{"compound": "NaCrTiO₄", "space_group": "Pc, no. 7", "method": "ML-r²SCAN+U and HSE06", "largest longitudinal piezoelectric charge coefficient [pC/N]": 6}
{"compound": "Nb3Ir(PO4)6", "space_group": "R3", "method": "ML-r2SCAN meta-GGA", "largest longitudinal piezoelectric charge coefficient [pC/N]": 2}
{"compound": "Y₂VO₄(AsO₄)", "space_group": "I4̄m2, no. 119", "method": "ML-r2SCAN meta-GGA", "largest longitudinal piezoelectric charge coefficient [pC/N]": 1}
{"compound": "Ba₂AlTiSi₂O₉F", "space_group": "P1, no. 1", "method": "ML-r2SCAN meta-GGA", "largest longitudinal piezoelectric charge coefficient [pC/N]": 3}
{"compound": "RuTeS", "space_group": "Pca2₁, no. 29", "method": "ML-r²SCAN+rVV10 and HSE06", "largest longitudinal piezoelectric charge coefficient [pC/N]": 1}
{"compound": "MgBaSi₂As₄", "space_group": "I4̄, no. 82", "method": "ML-r2SCAN meta-GGA", "largest longitudinal piezoelectric charge coefficient [pC/N]": 5}
{"compound": "MgNb2Ir2Zn3", "space_group": "I-42d", "method": "ML-r2SCAN meta-GGA", "largest longitudinal piezoelectric charge coefficient [pC/N]": 2}
{"compound": "K2ThF6", "space_group": "P321", "method": "ML-r2SCAN meta-GGA", "largest longitudinal piezoelectric charge coefficient [pC/N]": 6}
{"compound": "CaSc₂HfO₆", "space_group": "R3, no. 146", "method": "ML-r2SCAN meta-GGA", "largest longitudinal piezoelectric charge coefficient [pC/N]": 3}
{"compound": "Mg₄B₆O₁₃", "space_group": "I4̄3m, no. 217", "method": "ML-r2SCAN meta-GGA", "largest longitudinal piezoelectric charge coefficient [pC/N]": 1}
{"compound": "Ag₂ZnGeTe₂Se₂", "space_group": "C2, no. 5", "method": "ML-r²SCAN+rVV10 and r²SCAN", "largest longitudinal piezoelectric charge coefficient [pC/N]": 4}
{"compound": "ordered Hg₀.₅Mg₀.₅S", "space_group": "I4̄2d, no. 122", "method": "ML-r²SCAN+rVV10 and r²SCAN", "largest longitudinal piezoelectric charge coefficient [pC/N]": 9}
{"compound": "Ta3Sb(PO4)6", "space_group": "R3", "method": "ML-r2SCAN meta-GGA", "largest longitudinal piezoelectric charge coefficient [pC/N]": 9}
{"compound": "Cs₂RbNa₆Cu₉P₆", "space_group": "P31m, no. 157", "method": "ML-r2SCAN meta-GGA", "largest longitudinal piezoelectric charge coefficient [pC/N]": 4}
{"compound": "SbV₃O₈", "space_group": "Cm, no. 8", "method": "ML-r²SCAN+U and HSE06", "largest longitudinal piezoelectric charge coefficient [pC/N]": 8}
{"compound": "SnGeMoSe₆", "space_group": "C2, no. 5", "method": "ML-r²SCAN and HSE06", "largest longitudinal piezoelectric charge coefficient [pC/N]": 4}